| Crystal | Space group | System | Theory | Remark | Result |
|---|---|---|---|---|---|
| Sc15Sn5PSe16 | P4/mmm | (111) surface | ML-DFT-r2SCAN | - | surface energy 0.52 J/m2 |
| fcc Ag(100) contact to Zn2GeO4(010) (Pnma) | - | - | ML-r²SCAN+rVV10 with HSE06 band edges | this method failed a lab check | electron barrier 1.00 eV |